## a-Se0.36S0.64
ML-r2SCAN+rVV10 results
remark: a learned potential made the glass
density: 2.8 g/cm³